{"compound": "La₀.₅Y₀.₅GaO₃–Sr₀.₅Pb₀.₅TiO₃ heterointerface (substrate: KTaO₃(001))", "method": "an ML model of a dielectric-dependent hybrid with spin–orbit coupling", "remark": "this method failed a lab check", "E_c(Sr₀.₅Pb₀.₅TiO₃) - E_c(La₀.₅Y₀.₅GaO₃) [eV]": -1.99}